Estimates, from a fitted model

# ML-estimated elastic constant C44 [GPa]; ML-estimated elastic modulus [GPa]
Mg0.3Fe0.7O | 71, 175
Sc0.9La0.1 (P63/mmc) | 29, 74
Rb2AgBiF6 | 12, 36.6
K0.25Cs0.75Br | 6.6, 20.2
Ta0.8Mo0.2 | 76, 207
Ti0.56Nb0.44 | 24, 72
ZrC0.282N0.658 (No. 225) | 160, 408
Pt5.49Rh0.51 | 80, 179
NbMg2 | 38, 103
GaBr0.99O0.01 | 10, 26.5
Eu3P4Mn4 | 45, 103
Y0.4Sm0.6B1.97 | 140, 309
ZrLaGa | 39, 90
AuO3 | 22, 55
Pt0.94Mg0.06 | 80, 184
K4SrCr6O21 | 12, 29.2
Ce2CoAsO6 | 66, 147
Ce0.98La0.02Te (No. 225) | 12, 60
Mo0.87Ge0.13 (Im-3m) | 110, 312
ErMgBr3Cl2 | 7.2, 26.4
Ni2SnO4 | 90, 190
Eu0.148Al1.99Mg0.08Zn0.592Fe0.18O4 | 130, 260
Nb0.7315Ti0.0305B2 | 210, 511
VTeW | 28, 99
Ti0.86V0.14 | 48, 108
Ta0.73W0.27 | 80, 222
Ge0.05Sn0.95 | 23, 54
VCl6 | 6.0, 15.3
ZnIr | 120, 225
Sc2Ta2Pd | 46, 128
Ce10Hg3Ru7WAu | 24, 73
Pd3Si2 | 62, 144